- BaTb$_2$O$_4$ (space group P2$_1$, #4): ML-HSE06 (remark: 4f levels left out) predicted bandgap energy 4.87 eV
- ordered Cs$_{0.6}$Na$_{0.4}$Br (space group Immm, #71): ML-HSE06 predicted bandgap energy 5.26 eV
- Bi$_5$As$_5$Ir$_3$Rh$_2$ (space group P2$_1$3, #198): an ML model of an optimally tuned hybrid with spin-orbit coupling predicted bandgap energy 0.33 eV
- CaMnF6 (space group Fm-3m): ML-HSE06 predicted bandgap energy 5.59 eV
- Rb$_2$GeSi$_3$O$_9$ (space group P$\bar{4}$m2, #115): ML-HSE06 predicted bandgap energy 6.08 eV
- K$_6$TeBr$_4$ (space group Cmcm, #63): an ML model of an optimally tuned hybrid with spin-orbit coupling predicted bandgap energy 3.82 eV
- GdBi$_3$O$_4$Cl$_4$ (space group P2$_1$, #4): ML-HSE06 predicted bandgap energy 4.04 eV
- Ni$_2$GeSe$_3$ (space group P$\bar{3}$m1, #164): ML-HSE06 predicted bandgap energy 0.00 eV
- SbO (space group P2$_1$/c, #14): an ML model of an optimally tuned hybrid with spin-orbit coupling predicted bandgap energy 1.17 eV
- Ca$_3$La$_8$Mn$_3$Co$_5$C$_{12}$ (space group I$\bar{4}$m2, #119): ML-HSE06 predicted bandgap energy 0.00 eV
- Dy2SiO4S (space group R-3m): ML-DD-r2SCANH with spin-orbit coupling (remark: 4f levels left out) predicted bandgap energy 5.00 eV
- H$_{13}$C$_{18}$N$_2$O$_2$ (space group Imm2, #44): ML-HSE06 predicted bandgap energy 1.86 eV